Estimates for ideal, clean interfaces

compound & theory & remark & work of separation W$_{sep}$ [J/m²] \\
\hline
Pm-3m MgAu(111) on I41/amd TaBO4(110) & ML-estimated r2SCAN+rVV10 & this method failed a lab check: work of separation & 1.26 \\
Cmce Ga(111) on Pm-3m TiTc(110) & ML-estimated r2SCAN+rVV10 & - & 3.65 \\
K$_{2}$MgH$_{4}$(001) on top of LaCuOS(001) & ML-estimated r2SCAN+rVV10 & - & 1.5 \\
NiSi$_{2}$(110) on top of monoclinic MoO$_{2}$(010) & ML-estimated r2SCAN+rVV10 & - & 1.65 \\
MnAs(10$\bar{1}$0) on top of W$_{2}$B(101) & ML-estimated r2SCAN+rVV10 & - & 2.97 \\
YGe$_{3}$(010) on top of NaF(100) & ML-estimated r2SCAN+rVV10 & this method failed a lab check: work of separation & 0.57 \\
TiB$_{2}$(10$\bar{1}$1) on top of PtSi(101) & ML-estimated r2SCAN+rVV10 & - & 3.04 \\
YRh$_{2}$(110) on top of NdMg$_{2}$(111) & ML-estimated r2SCAN+rVV10 & - & 3.2 \\
Ga(010) on Ti-ended PbTiO3(100) (tetragonal perovskite structure) & ML-estimated r2SCAN+rVV10 & this method failed a lab check: a work of adhesion's change between two substrates & 0.85 \\
P-3m1 CaZn2P2(10-11) on Fd-3m Si(100) & ML-estimated r2SCAN+rVV10 & - & 1.16 \\
GaF$_{3}$(10$\bar{1}$4) on top of KBiS$_{2}$(11$\bar{2}$0) & ML-estimated r2SCAN+rVV10 & - & 0.83 \\
trigonal SiO$_{2}$(10$\bar{1}$0) on top of AgLaOS(001) & ML-estimated r2SCAN+rVV10 & - & 1.19 \\
SrTl(110) on top of Pd$_{20}$Te$_{7}$(01$\bar{1}$2) & ML-estimated r2SCAN+rVV10 & - & 2.15 \\
Fm-3m PtSn2(110) on P63/mmc Zr(10-11) & ML-estimated r2SCAN+rVV10 & - & 2.79 \\
P-421m BaSe3(100) on I41/amd YVO4(100) & ML-estimated r2SCAN+rVV10 & - & 0.39 \\
Pnma Co2Si(001) on Pm-3m NdHg(111) & ML-estimated r2SCAN+rVV10 & - & 2.78 \\